{"formula": "amorphous Sn10Sb46Te44 (at.%)", "xc": "ML-r2SCAN+rVV10", "remark": "a learned potential made the glass", "volumetric mass density [g/cm^3]": 6.04}